Sr2NiFe2 (space group Immm); ML-r²SCAN; permittivity at 633 nm (ε2) 15.3